Approximate values from a learned model for possibly hypothetical materials

P63/mmc Ti2AlN(0001) on R-3c AlF3(0001)
functional: ML-r²SCAN+rVV10 with HSE06 band edges
remark: this method failed a lab check
barrier height ΦBn: 2.89 eV

amorphous Co0.37Mo0.22Nb0.13B0.28
functional: ML-DFT-r2SCAN
remark: a learned potential made the glass
dens.: 8.55 g cm⁻³